According to ML-r²SCAN+rVV10, the (331) surface of Cs6CdBr8 [Fm-3m] (from the bulk band edges) has an ionization energy of 5.74 eV.
At the ML-hybrid DFT (HSE06) level, the monoclinic Cl6IrK3 (10-2) surface [P2_1/c, No. 14] (from the bulk band edges) shows an ionization energy of 6.02 eV.
According to ML-DFT (r2SCAN), the orthorhombic HgO4Zn3 (010) surface [Pmn2_1, No. 31] (from the bulk band edges) has an ionization energy of 6.00 eV.
At the ML-r²SCAN+U level, a (101) slab of tetragonal molybdenum(IV) fluoride (MoF4) [P4_2/mnm, No. 136] (from the bulk band edges) shows an ionization energy of 7.72 eV.
At the ML-hybrid DFT (HSE06) level, a (111) slab of cubic platinum diphosphide (PtP2) [Pa-3, No. 205] (from the bulk band edges) shows an ionization energy of 5.81 eV.
According to ML-DFT (r2SCAN), the (010) surface of Ba3HgTe4 [Pmn21] (from the bulk band edges) has an ionization energy of 4.74 eV.
At the ML-r²SCAN+U level, the orthorhombic O6SiW2 (101) surface [Pnma, No. 62] (from the bulk band edges) shows an ionization energy of 5.28 eV.
According to ML-DFT (r2SCAN), the cubic barium thorium oxide (110) surface (from the bulk band edges) has an ionization energy of 5.06 eV.